{"compound": "NiHgS2", "space_group": "P3m1", "method": "ML-r2SCAN+rVV10 shifted to the HSE06 gap", "threshold energy for direct absorption of 1 per micrometer [eV]": 1.68}